{"compound": "Cs₂Y₂NpS₆", "space_group": "C2/m", "system": "(001) surface, from the bulk band edges", "method": "ML-r2SCAN", "ionization potential (IP) [eV]": 2.31}
{"compound": "BaSr₄Sn₂SbRh", "space_group": "P3", "method": "ML-r2SCAN", "E_f [eV/atom]": -0.80}